Estimates, from a fitted model

# ML-estimated characteristic Debye temperature [K]; ML-estimated shear modulus G [gigapascals]; ML-estimated enthalpy of formation ΔH_f [eV/atom]; ML-estimated nanoindentation hardness [GPa]
Ga0.06Bi1.94Rh3.5S2 | 203 35.0 -0.40 3.57
Si₃Co₂Ge₃ | 464 75 -0.18 7.3
YAgGeSe4 | 206 19.7 -0.9 2.50
Mn₂Sb₀.₈₈Ge₀.₁₂ (P4/nmm) | 253 27.7 -0.11 2.47
Sr3Sn4Pd4 (Immm) | 221 28.4 -0.77 3.68
AgIr₂S₄ | 221 33.7 -0.39 4.29
Cs₃Li₂Cl₅ | 187 9.0 -2.2 0.388
YGePt | 284 58 -1.2 5.6
Zr₄Ba₀.₉₂Si₉.₂₁Sb₂.₇₉ | 419 74 -0.63 7.5
MnAlPd₂ | 275 42.0 -0.67 2.98
B₀.₉₅₅₇Al₀.₀₄₄₃ | 1187 173 -0.07 32.3
LiRh₂Se₂ | 243 27.7 -0.55 2.92
MnMg₂Sb₂ | 244 25.8 -0.41 2.44
In₅PPt | 201 30.3 -0.32 2.92
SmTlNi4 | 279 47.4 -0.32 4.84
ZnTi₂(AsO₅)₂ (P2₁/c) | 480 50.1 -2.2 6.8
LaFeCu₄ (P6/mmm) | 264 32.3 -0.08 4.24
Sr4Cs3N2Cl5 | 199 16.2 -1.9 1.70
Ba₃Fe₂Si₃O₁₂ | 425 43.0 -3.0 7.8
ZrRu₃ | 387 99 -0.30 4.26
GaAl3S4 | 300 20.0 -1.2 2.03
K4CdAs0.03P1.97 | 198 8.2 -0.46 1.16
LaIrGe | 207 27.9 -0.9 4.52
CaIr2Sb2 | 193 31.0 -0.59 5.4